Estimates, from a fitted model

Each compound, then its ML-estimated thermal conductivity [W/(m K)]
Re3Te4Cl is 1.3
BiLiK2Cl6 is 0.51
V4Te4Sb is 2.1
YbP2 is 3.9
SnCaLi2S4 is 2.3
PbSb3 is 9
RuBiBaO6 is 3.1
NbAu4 is 36
ZnSbTe3 is 0.76
orthorhombic Sn6Al2Ca5 (Pbam, No. 55) is 11
NiCu2As2 is 15
Mg0.15Be0.85F2 is 6.1
Mg3Al2Ge3O12 is 4.3
CeO0.2S1.8 is 1.6
KGdCr2O8 is 3.0
Li3Ca3Ge6Mo2N15 is 4.9
ZrLi2SeO6 is 3.6
V2FeSe6 is 3.4
BeGeAs2 is 37
Rb2Bi4S7 is 0.69
Cu5Ge2S7 is 2.7
CuBr2O4 is 2.2
In7La5H2O19 is 2.4
Mg0.005Mn0.776Zn0.194Fe0.02CO3 is 3.4
La4NO3Cl3 is 2.1
SnTiS is 14
RbAsH6 is 1.6
Ag5As0.01Sb0.99Te4 is 0.23
Cu3NbS3.83Se0.17 is 3.6
TlAgSe0.25S0.75 is 0.25
monoclinic CsBSe2O8 (P21/c, No. 14) is 2.1
Cu3NbS3.64Se0.36 is 3.0